ML-r²SCAN, against HSE06's band edges predicts that a copper substitutional on titanium (Cu_{Ti}) in ZnTiTe3 (zinc titanium telluride) (space group Pnma, orthorhombic) has a depth of the deepest CTL from the closest band edge of 0.261 eV. ML-r²SCAN, against HSE06's band edges gives the hydrogen interstitial (H_{i}) in cadmium silicon arsenide (space group I-42d, tetragonal) a depth of the deepest CTL from the closest band edge of 0.53 eV.